Machine-learning estimates, not calculations

formula & theory & remark & W_sep [J/m^2] \\
\hline
Cu(100) (Fm3̄m) on a Ge₂As₂Te₅(0001) (P3̄m1) substrate & ML-predicted r²SCAN+rVV10 & this method failed a lab check: work of separation & 1.3 \\
Ga(100) (Cmce) on a CaTe(100) (Fm3̄m) substrate & ML-predicted r²SCAN+rVV10 & this method failed a lab check: work of separation & 0.55 \\
Be(101̄1) (P6₃/mmc) on a NdPO₄(010) (P2₁/c) substrate & ML-predicted r²SCAN+rVV10 & this method failed a lab check: work of separation & 0.73 \\
Cu(110) (Fm3̄m) on a TlF₃(101) (Pnma) substrate & ML-predicted r²SCAN+rVV10 & this method failed a lab check: work of separation & 3.19 \\